Surrogate-model predictions

## P4/mmm TiAl(101) on Cmcm Ta3N5(001)
ML-estimated r2SCAN+rVV10 results
remark: this method failed a lab check: work of separation
work per unit area to separate the interface into two free surfaces: 3.12 J/m²

## YSi (111) [Cmcm]/WTe2 (001) [Pmn2_1] interface
ML-estimated r2SCAN+rVV10 results
work per unit area to separate the interface into two free surfaces: 0.76 J/m²

## Sc2C (0001) [P-3m1]/Zr2InN (0001) [P6_3/mmc] interface
ML-estimated r2SCAN+rVV10 results
work per unit area to separate the interface into two free surfaces: 3.35 J/m²

## Cmcm Zr3AlN(010) on I4/mmm La2BiO2(101)
ML-estimated r2SCAN+rVV10 results
work per unit area to separate the interface into two free surfaces: 2.46 J/m²